Properties predicted by machine learning:

[ML-r2SCAN with HSE06's shift] amorphous Zr49N32La19 oxide (remark: a learned potential made the glass; this method failed a lab check): estimated Tauc gap = 4.18 eV
[ML-r2SCAN with HSE06's shift] melt-quenched amorphous tantalum zinc oxide (Zn/(Ta+Zn) = 0.27) (remark: a learned potential made the glass; this method failed a lab check): estimated Tauc gap = 4.71 eV
[ML-r2SCAN with HSE06's shift] melt-quenched amorphous silicon aluminum titanium oxide (Al/(Si+Al+Ti) = 0.27, Ti/(Si+Al+Ti) = 0.07) (remark: a learned potential made the glass; this method failed a lab check): estimated Tauc gap = 4.64 eV
[ML-r2SCAN with HSE06's shift] melt-quenched amorphous titanium barium oxide (Ba/(Ti+Ba) = 0.3) (remark: a learned potential made the glass; this method failed a lab check): estimated Tauc gap = 4.37 eV
[ML-r2SCAN with HSE06's shift] melt-quenched amorphous HfSiLaZrON (13.5 at.% Hf, 10.6 at.% Si, 9.8 at.% La, 6.9 at.% Zr, 23.6 at.% O and 35.5 at.% N) (remark: a learned potential made the glass; this method failed a lab check): estimated Tauc gap = 3.30 eV
[ML-r2SCAN with HSE06's shift] melt-quenched amorphous silicon aluminum calcium oxide (Al/(Si+Al+Ca) = 0.23, Ca/(Si+Al+Ca) = 0.15) (remark: a learned potential made the glass; this method failed a lab check): estimated Tauc gap = 6.78 eV
[ML-r2SCAN with HSE06's shift] melt-quenched amorphous Te-Sb-Ga-Se (35 at.% Sb, 17 at.% Ga and 6 at.% Se, balance Te) (remark: a learned potential made the glass; this method failed a lab check): estimated Tauc gap = 0.65 eV
[ML-r2SCAN with HSE06's shift] melt-quenched amorphous hafnium strontium titanium oxide (Sr/(Hf+Sr+Ti) = 0.17, Ti/(Hf+Sr+Ti) = 0.17) (remark: a learned potential made the glass; this method failed a lab check): estimated Tauc gap = 4.50 eV
[ML-r2SCAN with HSE06's shift] melt-quenched amorphous S-Sr-Te (24 at.% Sr and 10 at.% Te, balance S) (remark: a learned potential made the glass; this method failed a lab check): estimated Tauc gap = 1.96 eV
[ML-r2SCAN with HSE06's shift] melt-quenched amorphous hafnium titanium yttrium oxide (Ti/(Hf+Ti+Y) = 0.14, Y/(Hf+Ti+Y) = 0.13) (remark: a learned potential made the glass; this method failed a lab check): estimated Tauc gap = 4.40 eV
[ML-r2SCAN with HSE06's shift] melt-quenched amorphous titanium lanthanum germanium zirconium oxide (La/(Ti+La+Ge+Zr) = 0.41, Ge/(Ti+La+Ge+Zr) = 0.06, Zr/(Ti+La+Ge+Zr) = 0.03) (remark: a learned potential made the glass; this method failed a lab check): estimated Tauc gap = 4.47 eV
[ML-r2SCAN with HSE06's shift] amorphous Ge18C17Se43Te22 (remark: a learned potential made the glass; this method failed a lab check): estimated Tauc gap = 1.29 eV
[ML-r2SCAN with HSE06's shift] melt-quenched amorphous Se-Ge-As (38 at.% Ge and 12 at.% As, balance Se) (remark: a learned potential made the glass; this method failed a lab check): estimated Tauc gap = 1.10 eV
[ML-r2SCAN with HSE06's shift] amorphous Mo64Zr33Bi3 oxide (remark: a learned potential made the glass; this method failed a lab check): estimated Tauc gap = 4.02 eV
[ML-r2SCAN with HSE06's shift] melt-quenched amorphous Te-As-Ta (31 at.% As and 9 at.% Ta, balance Te) (remark: a learned potential made the glass; this method failed a lab check): estimated Tauc gap = 0.76 eV
[ML-r2SCAN with HSE06's shift] amorphous Ta85Al9B6 oxide (remark: a learned potential made the glass; this method failed a lab check): estimated Tauc gap = 4.73 eV
[ML-r2SCAN with HSE06's shift] amorphous Zr47Hf26Nb27 oxynitride with 30% N (remark: a learned potential made the glass; this method failed a lab check): estimated Tauc gap = 3.23 eV
[ML-r2SCAN with HSE06's shift] melt-quenched amorphous scandium boron calcium oxide (B/(Sc+B+Ca) = 0.23, Ca/(Sc+B+Ca) = 0.17) (remark: a learned potential made the glass; this method failed a lab check): estimated Tauc gap = 5.63 eV
[ML-r2SCAN with HSE06's shift] melt-quenched amorphous Se-Te-Bi-As (35 at.% Te, 15 at.% Bi and 5 at.% As, balance Se) (remark: a learned potential made the glass; this method failed a lab check): estimated Tauc gap = 0.88 eV
[ML-r2SCAN with HSE06's shift] melt-quenched amorphous S-Ga-Te (33 at.% Ga and 19 at.% Te, balance S) (remark: a learned potential made the glass; this method failed a lab check): estimated Tauc gap = 1.25 eV
[ML-r2SCAN with HSE06's shift] melt-quenched amorphous titanium aluminum oxide (Al/(Ti+Al) = 0.42) (remark: a learned potential made the glass; this method failed a lab check): estimated Tauc gap = 4.14 eV
[ML-r2SCAN with HSE06's shift] amorphous Ir44Si42Y14 oxynitride with 22% N (remark: a learned potential made the glass; this method failed a lab check): estimated Tauc gap = 3.70 eV
[ML-r2SCAN with HSE06's shift] melt-quenched amorphous lanthanum silicon boron titanium oxide (Si/(La+Si+B+Ti) = 0.17, B/(La+Si+B+Ti) = 0.16, Ti/(La+Si+B+Ti) = 0.13) (remark: a learned potential made the glass; this method failed a lab check): estimated Tauc gap = 4.76 eV
[ML-r2SCAN with HSE06's shift] melt-quenched amorphous B-La-O (cation ratio B:La = 76:24) (remark: a learned potential made the glass; this method failed a lab check): estimated Tauc gap = 6.69 eV